Estimates from a network trained on simulations for possibly hypothetical materials

Task: estimate the ML-r2SCAN+rVV10 and r2SCAN result for MoS3SeW (space group P3m1).
Answer: longitudinal piezoelectric e constant maximised over direction 0.04 C/m2